Q: What does ML-r²SCAN+rVV10 shifted to the HSE06 gap give for C8H8Cl4Br4Zn (Cmcm)?
A: The limiting efficiency of a 0.5-micrometre-thick solar cell based on the direct absorption spectrum is 0.0 %.

Q: What does ML-HSE06 + spin-orbit coupling give for In0.1875Al0.125Ga0.6875As/In0.3125Al0.1875Ga0.5P on Ge(110)?
A: The estimated band gap of In0.3125Al0.1875Ga0.5P is 2.14 eV.

Task: estimate the ML-r²SCAN+U shifted to the HSE06 gap result for rhombohedral Cu3GeTa3O11 (R-3c).
Answer: static refractive index n(0) 2.33

Task: estimate the ML-r²SCAN with HSE06 band edges result for a native O interstitial in monoclinic ZnGa2Ge2O8 (P21/c) (under the most favorable growth conditions for the defect) (remark: further charges may be stable).
Answer: formation energy (charge 0, Fermi level at VBM) 3.02 eV

Q: What does ML-r²SCAN+rVV10 give for monoclinic KScSnBi2Se3S3 (P21/m)?
A: The stiffness coefficient c66 is 27.8 GPa.

Q: What does ML-r²SCAN+rVV10 with HSE06 band edges give for P-3m1 CaCd2As2(0001) on C2/c BiVO4(010)?
A: The band offset CBM(CaCd2As2) − CBM(BiVO4) is 0.75 eV.

Q: What does ML-r²SCAN+rVV10 give for La7Zn5In9Te8Se21 (Amm2)?
A: The Ranganathan–Ostoja-Starzewski anisotropy index is 0.48.

Q: What does ML-r2SCAN give for SrSb2Te2AsRh4 (R-3m)?
A: The ħω_p (max) is 3.65 eV.